Properties predicted by machine learning for materials that may not exist.

According to ML-DFT (r2SCAN), Ca2In3CuAl4 (P-4m2) has a figure of merit ρλ along the optimal transport axis of 18.3 ×10⁻¹⁶ Ω m².

At the ML-DFT (r2SCAN) level, tetragonal PrIn8Sn2 (P4/mmm) shows a figure of merit ρλ along the optimal transport axis of 14.2 ×10⁻¹⁶ Ω m².

According to ML-DFT (r2SCAN), triclinic UPtGa5 (P-1) has a figure of merit ρλ along the optimal transport axis of 21.8 ×10⁻¹⁶ Ω m².

According to ML-DFT (r2SCAN), MoCuP (Pnma) has a figure of merit ρλ along the optimal transport axis of 17.9 ×10⁻¹⁶ Ω m².

According to ML-r2SCAN+rVV10, Sc6CuIn2 (P-62m) has a figure of merit ρλ along the optimal transport axis of 9.2 ×10⁻¹⁶ Ω m².

According to ML-DFT (r2SCAN), monoclinic AgBi3Ni (P21/m) has a figure of merit ρλ along the optimal transport axis of 14.0 ×10⁻¹⁶ Ω m².

According to ML-DFT (r2SCAN), Cs4MgAg3F16 (I4/mmm) has a figure of merit ρλ along the optimal transport axis of 46.7 ×10⁻¹⁶ Ω m².

At the ML-DFT (r2SCAN) level, tetragonal Mg4Ni3Au (P4/mmm) shows a figure of merit ρλ along the optimal transport axis of 10.4 ×10⁻¹⁶ Ω m².

At the ML-DFT (r2SCAN) level, orthorhombic Mg4AgGa2 (Cmmm) shows a figure of merit ρλ along the optimal transport axis of 11.2 ×10⁻¹⁶ Ω m².

According to ML-r2SCAN+rVV10, As6Bi5S (C2/m) has a figure of merit ρλ along the optimal transport axis of 20.4 ×10⁻¹⁶ Ω m².

At the ML-DFT (r2SCAN) level, Ca3Mg2Tl2In4Ag12Pt (P4mm) shows a figure of merit ρλ along the optimal transport axis of 12.8 ×10⁻¹⁶ Ω m².

At the ML-DFT (r2SCAN) level, InPdAu (P-6m2) shows a figure of merit ρλ along the optimal transport axis of 9.9 ×10⁻¹⁶ Ω m².